ML-r²SCAN+rVV10 with HSE06 band edges gives the Pt(111)–Si-terminated La2SiO5(010) interface an electron barrier of 3.2 eV.

ML-r²SCAN+rVV10 predicts that the (021) surface of LiCdGaTe3 in C222 has a surface energy of 0.4 J/m2.

ML-r²SCAN with hybrid band edges gives a LaN gate dielectric on GaN (remark: a learned potential made the glass; this method failed a lab check) an electron barrier of 0.1 eV.

ML-HSE06 predicts that C14H11BrClNO in P-1 has an estimated band gap of 3.7 eV.

ML-r²SCAN+rVV10 with HSE06 band edges gives Br_Te in Te3 Y2 in R-3m (in the growth that favours it most) (remark: further charges may be stable) a formation energy with Fermi level in mid gap of -0.1 eV.

ML-r²SCAN with HSE06 band edges gives Fe_Ti in K2 O3 Ti1 in Cmcm (remark: further charges may be stable) a transition level above valence band (+1/0) of 1.6 eV.

ML-r²SCAN+rVV10 predicts that Ga1 La3 Mn1 S7 in P63 has a mean linear thermal expansion at 300 K of 11 ppm/K.

ML-r²SCAN+rVV10 gives melt-quenched amorphous Ga0.47La0.41Hf0.12Ox (remark: a learned potential made the glass) a formation energy of -3.0 eV/atom.